Machine-learning estimates, not calculations

- monoclinic Ga<sub>2</sub>O<sub>3</sub>, Ni–Re complex (Ni<sub>i</sub>–Re<sub>Ga</sub>): estimated HSE06 binding energy of the complex (Re<sub>Ga</sub><sup>2+</sup> + Ni<sub>i</sub><sup>2+</sup> -> (Re<sub>Ga</sub>-Ni<sub>i</sub>)<sup>4+</sup>, > 0 is attractive) -1.54 eV
- monoclinic HfO<sub>2</sub> [P2<sub>1</sub>/c], Cu–C complex (Cu<sub>i</sub>–C<sub>Hf</sub>): surrogate HSE06 binding energy of the complex (C<sub>Hf</sub><sup>1+</sup> + Cu<sub>i</sub><sup>2+</sup> -> (C<sub>Hf</sub>-Cu<sub>i</sub>)<sup>3+</sup>, > 0 is attractive) 1.49 eV
- diamond-cubic Ge [Fd-3m], Sb on Ge's site next to interstitial Na: ML-HSE06 binding energy of the complex (Sb<sub>Ge</sub><sup>1+</sup> + Na<sub>i</sub><sup>1+</sup> + 2 e⁻ -> (Sb<sub>Ge</sub>-Na<sub>i</sub>)<sup>0</sup>, > 0 is attractive) -0.03 eV
- Si [Fd-3m], Hf migration by the interstitial mechanism, diamond-cubic, charge +2: ML-estimated HSE06 migration barrier 2.03 eV